Machine-learning estimates, not calculations

| Compound | Method | Remark | Result |
|---|---|---|---|
| Fm-3m copper(111) grown on Fm-3m thorium mononitride (110) | ML-estimated r2SCAN+rVV10 | - | work per unit area to separate the interface into two free surfaces 2.28 J m⁻² |
| Fm-3m dirhodium phosphide (111) grown on Cmcm indium vanadate (010) | ML-estimated r2SCAN+rVV10 | this method failed a lab check: work of separation | work per unit area to separate the interface into two free surfaces 1.02 J m⁻² |
| P6_3/mcm pentatitanium trisilicide (10-10) grown on I4/mmm Sr2ZnN2(001) | ML-estimated r2SCAN+rVV10 | this method failed a lab check: work of separation | work per unit area to separate the interface into two free surfaces 2.1 J m⁻² |
| Fm-3m germanium telluride (100) grown on Pnnm ruthenium diphosphide (101) | ML-estimated r2SCAN+rVV10 | - | work per unit area to separate the interface into two free surfaces 1.65 J m⁻² |
| Fd-3m ZnAl2O4(100) on Immm K2PtS2(011) | ML-estimated r2SCAN+rVV10 | - | work per unit area to separate the interface into two free surfaces 0.98 J m⁻² |
| Fd-3m LuIr2(100) grown on P6_3/mmc Nb4AlC3(0001) | ML-estimated r2SCAN+rVV10 | - | work per unit area to separate the interface into two free surfaces 4.68 J m⁻² |
| I4/mcm TiSb2(101) on Fm-3m Fe3Si(111) | ML-estimated r2SCAN+rVV10 | - | work per unit area to separate the interface into two free surfaces 3.14 J m⁻² |
| F-43m zinc selenide (100) grown on I4_1/a SrZnF4(001) | ML-estimated r2SCAN+rVV10 | - | work per unit area to separate the interface into two free surfaces 0.79 J m⁻² |
| Im-3m Nb(110) on I4/mmm Y2BiO2(001) | ML-estimated r2SCAN+rVV10 | - | work per unit area to separate the interface into two free surfaces 2.95 J m⁻² |
| titanium nitride (001) on nickel monosilicide (111) | ML-estimated r2SCAN+rVV10 | this method has passed no lab check, and failed one on pairs that react | reversible work per unit area to separate the interface into two free surfaces 1.99 J m⁻² |
| Pnma SrCaSi(100) grown on P-31m calcium metaantimonate (11-20) | ML-estimated r2SCAN+rVV10 | - | work per unit area to separate the interface into two free surfaces 2.06 J m⁻² |
| P6/mmm scandium diboride (10-11) grown on Fd-3m NdPt2(110) | ML-estimated r2SCAN+rVV10 | - | work per unit area to separate the interface into two free surfaces 3.18 J m⁻² |
| P6_3/mmc AlTi4N3(0001) grown on P6_3/mmc titanium silicon carbide (0001) | ML-estimated r2SCAN+rVV10 | - | work per unit area to separate the interface into two free surfaces 5.82 J m⁻² |
| F-43m gallium arsenide (100) grown on P-43m copper tantalum selenide (100) | ML-estimated r2SCAN+rVV10 | - | work per unit area to separate the interface into two free surfaces 0.88 J m⁻² |
| Fd-3m ZrW2(100) grown on C2/m niobium diantimonide (10-1) | ML-estimated r2SCAN+rVV10 | - | work per unit area to separate the interface into two free surfaces 2.89 J m⁻² |
| Cmcm LaRh(010) grown on P4_2/nmc Nb4O5(100) | ML-estimated r2SCAN+rVV10 | - | work per unit area to separate the interface into two free surfaces 2.09 J m⁻² |